## MoS4W in P-6m2, Sb at the Mo position, growth conditions giving the lowest defect formation energy
ML-r2SCAN+rVV10 with HSE06 band edges results
remark: further charges may be stable
formation energy with Fermi level in mid gap: 3.15 eV

## a-SiO2–largely disordered HfPt interface
ML-DFT (r2SCAN) results
remark: a learned potential made the glass; this method failed a lab check
effective work function: 3.73 eV

## Cs2O7Pb4 in P-1, (010) slab, from the bulk band edges
ML-DFT (r2SCAN) results
ionization potential: 4.25 eV

## monolayer ZrS2 in contact with Ti3C2Cl2
ML-r2SCAN+rVV10 results
unrelaxed work of separation: 0.25 J/m²

## Fm-3m NaF(100) on Pnma YScO3(100)
ML-r2SCAN+rVV10 results
remark: this method failed a lab check
work of separation: 0.69 J/m²

## monolayer PtSe2 in contact with Ru(11-20)
ML-r2SCAN+rVV10 results
unrelaxed work of separation: 3.88 J/m²

## Fe10GeSi in P4/mmm
ML-DFT (r2SCAN) results
shear modulus: 65 GPa

## As2O7Tc in P21
ML-DFT (r2SCAN) results
mean electron mass: 5.8 electron masses

## Cu13O36P10Ta2 in C2/m
ML-DFT (r2SCAN) results
energy of formation: -1.79 eV per atom

## KPtBi in P21/m, (10-2) surface
ML-DFT (r2SCAN) results
surface energy: 0.32 J/m²

## non-crystalline germanium-arsenic-sulfur (20 at.% Ge, 34 at.% As and 46 at.% S)
ML-r2SCAN with HSE06's shift results
remark: a learned potential made the glass; this method failed a lab check
estimated Tauc gap: 1.61 eV

## Y3TiBN7 in P-421m
ML-DFT (r2SCAN) results
estimated band gap: 0.00 eV

## CaF44Fe7Lu7 in Fm-3m
ML-r2SCAN0 results
remark: without LO-TO splitting
top optical phonon: 685 cm⁻¹

## N2OZr2 in C2/m, Ti at the Zr position
an ML model of the study of a defect (r2SCAN, against HSE06's band edges) results
remark: further charges may be stable
defect's formation energy in mid-gap, under the growth that favours it: 0.80 eV

## P63/mmc PtSn(10-11) on F-43m ZnS(110), fit 3
ML-r2SCAN+rVV10 with HSE06 band edges results
remark: this method failed a lab check
electron barrier: 1.73 eV

## C13H15Cl4NO4 in P21
ML-r2SCAN+rVV10 results
mean electron mass: 9.4 electron masses